ML-HSE06 on a learned potential's paths predicts that Be_i migration in Be2SiS3 in Cmc2_1, No. 36 (ion charge: 1, path: the easiest) has a migration barrier E_m of 0.57 eV. ML-r2SCAN+rVV10 with HSE06 band edges gives a Li-for-Be substitution in Mg2CdBeSe4 in I-42m, No. 121 (optimal growth conditions for forming the defect) (remark: further charges may be stable) a defect formation enthalpy with the Fermi energy at midgap of 0.15 eV.